A fitted model's guesses for possibly hypothetical materials (not first-principles results)

ML-r2SCAN+rVV10 run on C13H9N3O6S4 [P-1, triclinic] finished: electron effective mass m* = 5.8 m0
ML-r2SCAN+rVV10 run on BaGa2Se4 [Cccm, orthorhombic] finished: electron effective mass m* = 0.38 m0
ML-r2SCAN+rVV10 run on C18H22N8O2Bi2 [P-1, triclinic] finished: electron effective mass m* = 3.6 m0
ML-r2SCAN+rVV10 run on C14H18I3NO2S [P21, monoclinic] finished: electron effective mass m* = 6.2 m0
ML-DFT-r2SCAN run on Sr3CuScO6 [C2/c, monoclinic] finished: electron effective mass m* = 7.1 m0
ML-r2SCAN+rVV10 run on S10H24N2O4 [C2/m, monoclinic] finished: electron effective mass m* = 1.58 m0
ML-r2SCAN+rVV10 run on CdMg2Te3 [Cc, monoclinic] finished: electron effective mass m* = 0.180 m0
ML-DFT-r2SCAN run on Eu2HfO4 [I4/mmm, tetragonal] finished: electron effective mass m* = 0.55 m0
ML-r2SCAN+U run on Sn2Hf2Si4O11(OH)4·2H2O [C2, monoclinic] finished: electron effective mass m* = 3.3 m0
ML-r2SCAN+rVV10 run on YNb6H5C5Br16Cl2 [P21/c, monoclinic] finished: electron effective mass m* = 12.8 m0
ML-DFT-r2SCAN run on K3RbW2O8 [P-3m1] finished: electron effective mass m* = 0.76 m0
ML-r2SCAN+rVV10 run on TlIBr [C2/m, monoclinic] finished: electron effective mass m* = 0.74 m0
ML-DFT-r2SCAN run on RbV3O8 [P21/m, monoclinic] finished: electron effective mass m* = 2.9 m0
ML-DFT-r2SCAN run on Fe2As2O7 [C2/c, monoclinic] finished: electron effective mass m* = 0.46 m0
ML-r2SCAN+rVV10 run on CdSnAs2 [I-42d, tetragonal] finished: electron effective mass m* = 0.050 m0
ML-r2SCAN+rVV10 run on C6H11CrBr2O [P-1, triclinic] finished: electron effective mass m* = 15.9 m0